Task: estimate the ML-DFT-r2SCAN result for a neutral missing La atom (VLa) in BaLaAlGa3Ir3 [P6/mmm] (La-rich regime).
Answer: defect formation energy 4.34 eV

Q: What does ML-r2SCAN+rVV10 with HSE06 band edges give for a CuI(110) [F-43m]/Sr3P4(110) [Fdd2] stack?
A: The VBM of the film relative to the substrate is -0.42 eV.